Values estimated by a neural network for known or invented materials:

* tetragonal Ag1 Ga1 S2 (space group I-42d, No. 122), sulfur-site nitrogen: ML-r2SCAN with HSE06 band edges (remark: further charges may be stable) ε(-1/0) − Ev 0.68 eV